CaYPd5Ge2 in P4/mmm was studied in ML-r2SCAN, where its second-order elastic constant C12 equals 81 GPa.

Ba7Mn4O15 in P21/c was studied in ML-r²SCAN+U, where its second-order elastic constant C12 equals 58 GPa.

Within ML-r2SCAN, La6MoO20TiY2 in P-1 is found to have a second-order elastic constant C12 of 91 GPa.

FeNbO9Sr4V in P1 was studied in ML-r²SCAN+U, where its second-order elastic constant C12 equals 86 GPa.

Be4BiCuTe10Zn4 in I-42m was studied in ML-r²SCAN+rVV10, where its second-order elastic constant C12 equals 39 GPa.

Ag4LaSc2 in I4/mmm was studied in ML-r2SCAN, where its second-order elastic constant C12 equals 75 GPa.

Within ML-r2SCAN, OSc6Se8Ti2 in Pnma is found to have a second-order elastic constant C12 of 48 GPa.

Fe4AlSi3 in R3 was studied in ML-r2SCAN, where its second-order elastic constant C12 equals 125 GPa.